the (012) orthorhombic LuAu$_2$ScS$_4$ surface (space group Pmc2$_1$, #26) was studied in ML-r²SCAN, where its surface energy σ equals 0.5 J/m^2.
Within ML-HSE06, a vacant O site (VO) in rhombohedral Sc$_3$Al$_5$O$_{12}$ (space group R-3, #148) (remark: further charges may be stable) is found to have an acceptor level (0/-) above E$_v$ of 6.0 eV.
Sr5Si3 on SiGe(001) was studied in ML-r²SCAN, where its interfacial energy per unit area (γ$_{int}$) equals 0.0 J/m^2.
Al$_{33.7}$Ca$_{7.9}$O$_{58.4}$ glass was studied in ML-r²SCAN (remark: a learned potential made the glass), where its low-frequency dielectric constant equals 9.
Within ML-r²SCAN, Mg in Ta at 850 K is found to have a ΔG$_{seg}$ (bulk → GB) of -0.6 eV.
Within ML-r²SCAN, the (110) orthorhombic Ca$_7$Pt$_2$Au$_2$ surface (space group Imm2, #44) is found to have a surface energy σ of 0.7 J/m^2.
orthorhombic Pd$_3$S(110) on a rhombohedral Bi$_3$Se$_4$(0001) substrate was studied in ML-r2SCAN+rVV10 (remark: this method failed a lab check), where its work of separation W$_{sep}$ equals 1.6 J/m^2.
Within ML-r2SCAN+rVV10 with HSE06 band edges, Zr incorporated on the Se sublattice (ZrSe) in trigonal ordered Mg$_{0.5}$Zn$_{0.5}$Se (space group P3m1, #156) (growth conditions giving the lowest defect formation energy) (remark: further charges may be stable) is found to have a ΔH$_f$ (E$_F$ = E$_{VBM}$ + E$_g$/2) of 3.5 eV.
Within ML-r2SCAN with HSE06 band edges, YPd$_3$/Ge(110) (remark: this method failed a lab check) is found to have a Φ$_{Bn}$ of 0.6 eV.
Within ML-HSE06, Sr2NbFeSi2O10 (space group Pna21) (remark: without LO-TO splitting) is found to have a highest optical phonon frequency at Γ of 1067 cm^-1.
orthorhombic LuSc$_3$Ni$_2$O$_8$ (space group P2$_1$2$_1$2, #18) was studied in ML-r2SCAN+U and HSE06, where its static relative permittivity equals 16.
Within ML-r2SCAN with HSE06 band edges, N incorporated on the O sublattice (NO) in orthorhombic ordered Sn$_{0.875}$Ge$_{0.125}$O$_2$ (space group Immm, #71) (growth conditions giving the lowest defect formation energy) (remark: further charges may be stable) is found to have a ΔH$_f$ (E$_F$ = E$_{VBM}$ + E$_g$/2) of 2.7 eV.